# Values estimated by a neural network (not first-principles results)

ML-r2SCAN run on Nb8Sc9Y3O40 [I4_1/amd] finished: hole effective mass m_h* = 5.1 m_0
ML-r2SCAN run on Ba2AgP2O8 [P2_1/c] finished: hole effective mass m_h* = 6.4 m_0
ML-r²SCAN+U run on Ti9Hf3Y2SrO28 [P2_1] finished: hole effective mass m_h* = 6.5 m_0
ML-r²SCAN+rVV10 run on Al2Ag2TeSe3 [R3] finished: hole effective mass m_h* = 1.15 m_0
ML-r2SCAN run on TaCd2N3 [C2/c] finished: hole effective mass m_h* = 0.95 m_0
ML-r2SCAN run on PuAlO3 [Pnma] finished: hole effective mass m_h* = 15.7 m_0
ML-r2SCAN run on NiHfGeO5 [P4212] finished: hole effective mass m_h* = 7.5 m_0
ML-r²SCAN+U+rVV10 run on RbCrSnCl6 [P312] finished: hole effective mass m_h* = 12.9 m_0
ML-r2SCAN run on Y4SiGeSe3O7 [I41/amd] finished: hole effective mass m_h* = 1.44 m_0
ML-r²SCAN+rVV10 run on PdTe2Cl6 [P3221] finished: hole effective mass m_h* = 3.4 m_0
ML-r²SCAN+U run on FeH6Sb3O12 [R-3c] finished: hole effective mass m_h* = 5.1 m_0
ML-r²SCAN+rVV10 run on Al4ScAgTe8 [P4_2/m] finished: hole effective mass m_h* = 0.92 m_0
ML-r²SCAN+rVV10 run on C18H36Cl4Ti8O6Pt [P-1] finished: hole effective mass m_h* = 15.7 m_0
ML-r2SCAN run on Rh3Ta2ZnSb3 [Cc] finished: hole effective mass m_h* = 1.31 m_0
ML-r²SCAN+rVV10 run on AuSr8Sb5 [I-4] finished: hole effective mass m_h* = 1.08 m_0
ML-r²SCAN+U run on ScBO3 [R-3c] finished: hole effective mass m_h* = 2.32 m_0